Machine-learning estimates, not calculations

formula  theory  remark  W$_{sep}$ [J/m²]
P63/mmc Co(10-10) on I4/mmm Y2BiO2(101)  estimated r2SCAN+rVV10  -  1.68
P-3m1 Sc2C(01-11) on Fm-3m Cu(111)  estimated r2SCAN+rVV10  -  2.6
CuAu (110) (P4/mmm)/ZrSi (001) (Cmcm) interface  estimated r2SCAN+rVV10  -  2.95
PbTi$_3$O$_7$ (001) (P2$_1$/m)/YOF (0001) (R$\bar{3}$m) interface  estimated r2SCAN+rVV10  -  1.17
V (111) (Im$\bar{3}$m)/Ta$_3$AlC$_2$ (0001) (P6$_3$/mmc) interface  estimated r2SCAN+rVV10  -  4.75
ZrRh$_3$ (110) (Pm$\bar{3}$m)/Bi$_2$O$_2$Se (112) (I4/mmm) interface  estimated r2SCAN+rVV10  this method failed a lab check: work of separation  2.69
I4/mmm In(110) on P21/c NdPO4(010)  estimated r2SCAN+rVV10  this method failed a lab check: work of separation  0.38
Ru (10$\bar{1}$0) (P6$_3$/mmc)/CoSi (100) (P2$_1$3) interface  estimated r2SCAN+rVV10  -  4.61
Pd$_2$Ge (10$\bar{1}$0) (P$\bar{6}$2m)/MgAu (110) (Pm$\bar{3}$m) interface  estimated r2SCAN+rVV10  -  2.28
TaN (10$\bar{1}$0) (P$\bar{6}$m2)/TiGa$_3$ (112) (I4/mmm) interface  estimated r2SCAN+rVV10  -  1.69
P-6m2 MoC(11-20) on P4/mmm Ca3BN3(110)  estimated r2SCAN+rVV10  this method failed a lab check: work of separation  2
PtSe$_2$ (0001) (P$\bar{3}$m1)/Sc$_3$InN (100) (Pm$\bar{3}$m) interface  estimated r2SCAN+rVV10  -  1.94
ScGe$_2$ (010) (Cmcm)/Au (110) (Fm$\bar{3}$m) interface  estimated r2SCAN+rVV10  -  2.62
Ba$_5$Ta$_4$O$_{15}$ (0001) (P$\bar{3}$m1)/TmN (100) (Fm$\bar{3}$m) interface  estimated r2SCAN+rVV10  -  0.58
P-6m2 TaN(10-10) on I41/a BaMoO4(001)  estimated r2SCAN+rVV10  this method failed a lab check: work of separation  0.96
Pnma SrNbO3(010) on Fddd TiSi2(111)  estimated r2SCAN+rVV10  -  1.55
MnP-type PdSi (111)/TiAl (101) interface  estimated r2SCAN+rVV10  this method has passed no lab check, and failed one on pairs that react  3.02
Pm-3m TmIn3(110) on P4/nmm InBi(001)  estimated r2SCAN+rVV10  -  1
ZrRu (111) (Pm$\bar{3}$m)/PtCoO$_2$ (0001) (R$\bar{3}$m) interface  estimated r2SCAN+rVV10  -  5.54
Ga$_2$O$_3$ (11$\bar{2}$0) (corundum type)/Sr (111) interface  estimated r2SCAN+rVV10  this method failed a lab check: a work of adhesion's change between two substrates  2.41
LuRh$_2$ (111) (Fd$\bar{3}$m)/V$_6$C$_5$ (0001) (P3$_1$12) interface  estimated r2SCAN+rVV10  -  5.08
Mg$_3$Sb$_2$ (10$\bar{1}$1) (P$\bar{3}$m1)/BN (0001) (P6$_3$/mmc) interface  estimated r2SCAN+rVV10  -  0.29
I4/m Zr5Te4(110) on F-43m CdTe(110)  estimated r2SCAN+rVV10  this method failed a lab check: work of separation  0.46
Pd (100) (Fm$\bar{3}$m)/K$_2$Te (111) (Fm$\bar{3}$m) interface  estimated r2SCAN+rVV10  this method failed a lab check: work of separation  1.02